Surrogate-model predictions

Formula, Space group, Theory, Remark, Result
amorphous Si66Ba34 oxynitride with 77% N, -, ML-r²SCAN+rVV10, a learned potential made the glass, Young's modulus 96 GPa
NaCuMgSnS4, Pc, ML-DFT-r2SCAN, -, shear modulus 16.5 GPa
PbHfO3/Ba0.5Sr0.5Hf0.75Ti0.25O3 heterostructure on a (001) LaSc0.25In0.75O3 substrate, -, an ML model of a dielectric-dependent hybrid with spin–orbit coupling, this method failed a lab check, barrier height for holes going from PbHfO3 to Ba0.5Sr0.5Hf0.75Ti0.25O3 0.95 eV
Sn3La5N, "P63/mcm, hexagonal", ML-DFT-HSE06, -, predicted band-gap energy 0.00 eV